These calculated values have been blurred a little, so none is exact

Crystal	Space group	Case	Theory	Remark	Result
alpha-Al2O3	R-3c, No. 167	complex of Al-site Zr and Al-site Zr	approximate DFT-HSE06	-	complex binding energy for Zr(Al)^{×} + Zr(Al)^{×} → (Zr(Al)-Zr(Al))^{×} (positive if bound) 1.86 eV
Ga2O3	C2/m, No. 12	Cr interstitial migration, β-phase, triply positive, unpaired electrons: 3	approximate DFT-r2SCAN	In r2SCAN a form with the displaced host atom further from the guest, or the host further rearranged, lies up to 0.3 eV below the lowest compact form; By the program's test, r2SCAN's top is a crossing of two electronic states, and not a smooth saddle	ΔEm ([0 0 1] direction) 1.08 eV
GaN	-	complex of N-site S and a Ga monovacancy	approximate DFT-HSE06	S_N–v_Ga can rearrange into a lower defect	(0/-1) CTL above the VBM 1.41 eV
bixbyite In2O3	Ia-3, No. 206	complex of In-site Mg and an In monovacancy	approximate DFT-HSE06	-	(0/-1) CTL above the VBM 1.58 eV
tetragonal SrTiO3	I4/mcm	Sc on Ti's site next to a vacancy of Sr	approximate DFT-HSE06	sensitive to the host's soft mode; the perfect host can distort, which the reference lacks; the host may rearrange around Sc_Ti–v_Sr(0); the host may rearrange around v_Sr(0)	complex binding energy for Fermi level at the host's own trapped hole's level (positive if bound) 0.85 eV
cubic diamond (C)	-	complex of a substitutional Si dopant and the C self-interstitial	approximate DFT-HSE06	-	complex binding energy for Si(C)^{×} + C(i)^{•} → (Si(C)-C(i))^{•} (positive if bound) 0.63 eV
HfO2	Pca2_1, No. 29	complex of Hf-site Si and an O monovacancy	approximate DFT-HSE06	-	(-3/-4) CTL above the VBM 4.88 eV
beta-Si3N4	P63/m	Mg on Si's site next to interstitial O	approximate DFT-HSE06	Mg_Si–O_i can rearrange into a lower defect	complex binding energy for Mg(Si)′ + O(i)^{×} → (Mg(Si)-O(i))′ (positive if bound) 0.81 eV
4H-SiC	-	complex of Si-site Sc and a C monovacancy	approximate DFT-HSE06	-	complex binding energy for Sc(Si)′ + V(C)^{•} → (Sc(Si)-V(C))^{×} (positive if bound) 2.23 eV
Si2N2O	Cmc2_1, No. 36	oxygen–silicon divacancy	approximate DFT-HSE06	v_O–v_Si(-4) may not be converged; v_Si(-4) may not be converged; v_Si can rearrange into a lower defect	complex binding energy for V(O)^{×} + V(Si)′′′′ → (V(O)-V(Si))′′′′ (positive if bound) 1.27 eV
Sc2O3	Ia-3	P migration by the interstitial mechanism, bixbyite, charge -1	approximate DFT-r2SCAN	-	3D migration barrier 0.96 eV
Si	-	complex of a substitutional Au dopant and a substitutional Sb dopant	approximate DFT-HSE06	at or just beyond a band edge in HSE06	(-1/-2) CTL above the VBM 0.94 eV
MgO	-	complex of Mg-site Al and interstitial H	approximate DFT-HSE06	-	complex binding energy for neutral defects (positive if bound) 2.58 eV
GaP	-	complex of interstitial H and interstitial H	approximate DFT-HSE06	-	complex binding energy for H(i)′ + H(i)^{•} → (H(i)-H(i))^{×} (positive if bound) 2.25 eV
zinc-blende GaAs	F-43m	Cu on Ga's site next to Mg on Ga's site	approximate DFT-HSE06	-	(-2/-3) CTL above the VBM 1.23 eV
InP	-	Be interstitial migration, doubly positive	approximate DFT-r2SCAN	-	3D migration barrier 1.06 eV
HfZrO4	Pc, No. 7	complex of O-site N and Zr-site Y, modeled as an ordered alloy	approximate DFT-HSE06	-	complex binding energy for N(O)′ + Y(Zr)′ → (N(O)-Y(Zr))′′ (positive if bound) -0.84 eV
hexagonal GeO2	-	complex of Ge-site Hf and Ge-site P	approximate DFT-HSE06	the host may rearrange around Hf_Ge–P_Ge(-1)	(+1/-1) CTL above the VBM 5.16 eV
α-quartz SiO2	P3_221, No. 154	complex of Si-site Mg and interstitial K	approximate DFT-HSE06	the host may rearrange around Mg_Si(0)	complex binding energy for neutral defects (positive if bound) 7.3 eV
Au	-	V(Au)-mediated Pt(Au) diffusion	approximate DFT-r2SCAN	-	3D migration barrier 0.68 eV
MoS2	P63/mmc	Al migration by the interstitial mechanism, bulk 2H, charge +1	approximate DFT-r2SCAN	-	Em in the (0 0 1) plane 1.51 eV
monoclinic ZrO2	P21/c	Ca on Zr's site next to F on O's site	approximate DFT-HSE06	-	complex binding energy for Fermi level in the middle of the gap (positive if bound) 1.16 eV
cubic Y2O3	-	complex of Y-site Al and Y-site Ge	approximate DFT-HSE06	the host may rearrange around Al_Y–Ge_Y(+3)	complex binding energy for Al(Y)^{••} + Ge(Y)^{•} → (Al(Y)-Ge(Y))^{•••} (positive if bound) 0.57 eV
AlN	-	complex of Al-site Li and interstitial H	approximate DFT-HSE06	-	complex binding energy for Li(Al)^{×} + H(i)^{•} → (Li(Al)-H(i))^{•} (positive if bound) 2.08 eV
CuAu-I ordered InGaAs2	P-4m2, No. 115	complex of Ga-site Si and Ga-site Si, modeled as an ordered alloy	approximate DFT-HSE06	Si_Ga–Si_Ga(+2) can rearrange into a lower defect	complex binding energy for neutral defects (positive if bound) 0.06 eV
tungstenite (WS2)	P6_3/mmc, No. 194	tungsten divacancy	approximate DFT-HSE06	the host may rearrange around v_W–v_W(-1)	(0/-1) CTL above the VBM 0.59 eV
h-BN	-	complex of B-site C and B-site Mg	approximate DFT-HSE06	-	complex binding energy for C(B)^{•} + Mg(B)′ → (C(B)-Mg(B))^{×} (positive if bound) 1.47 eV